Within ML-r²SCAN+rVV10 shifted to the HSE06 gap, C7H14Cl2S3 (space group Pmn2_1, no. 31) is found to have a refractive index at 589 nm (along c) of 1.76.
Na2MoO3(TeO3) (space group P2_1/c, no. 14) was studied in ML-HSE06, where its estimated band gap with spin-orbit coupling equals 4.25 eV.
Cu11Ni10Ag9Pt4F4 (space group R-3m) was studied in ML-r²SCAN, where its states at Fermi level with spin-orbit coupling equals 0.440 per eV per atom.
Within ML-r²SCAN, Ca3Lu5Se8 (space group R-3m, no. 166) is found to have a mean sound speed of 2.74 km/s.
Sr12Ca3B9Mo4N24 (space group P-1, no. 2) was studied in ML-r²SCAN, where its wavelength (dip in reflectance) equals 617 nm.
Sr3Li2Eu5O10 (space group P-6m2, no. 187) was studied in ML-r²SCAN, where its Young's modulus equals 135 GPa.
Ga2B3SbO9 (space group R-3c, no. 167) (at 300 K) was studied in ML-r²SCAN, where its median lifetime (heat carriers) equals 6.4 ps.
Within ML-r²SCAN, VPd6Cu (space group P4/mmm, no. 123) is found to have a states at Fermi level of 0.95 per eV per atom.